PbTiO3/Ba0.5Pb0.5TiO3 on LaAlO3(001) was studied in an ML model of a dielectric-dependent hybrid + SOC (remark: this method failed a lab check), where its CBO (second layer − the first layer) equals -0.1 eV.
K3Al3V3RuO14 (space group P1) was studied in ML-r²SCAN, where its bulk modulus K equals 58 GPa.
Within an ML model of a dielectric-dependent hybrid + SOC, SrZr0.75Ti0.25O3/KTaO3, coherently strained to (001)-oriented BaSnO3 (remark: this method failed a lab check) is found to have a CBO (second layer − the first layer) of -0.9 eV.
Dy2O3 (110) [Ia-3] with a Ta2C (01-11) [P-3m1] overlayer was studied in ML-r²SCAN+rVV10 with HSE06 band edges (remark: this method failed a lab check; 4f levels left out), where its ΦBn equals 1.4 eV.
Within ML-r²SCAN, the (103) surface of MnCoHg2 (space group I4/mmm) is found to have a γ_surf of 0.7 J/m2.
PtSn2 on BAs(001) was studied in ML-r²SCAN with HSE06 band edges (remark: this method failed a lab check), where its ΦBn equals 1.4 eV.
Within ML-r²SCAN and r²SCAN+rVV10, NaBaSbS3 (space group P21/c) is found to have a static k value of 12.
a-MgO–SiO2–La2O3 (69.4 mol% MgO, 28.6 mol% SiO2, 2 mol% La2O3) was studied in ML-r²SCAN (remark: a learned potential made the glass), where its estimated bandgap energy with band tails included equals 4.0 eV.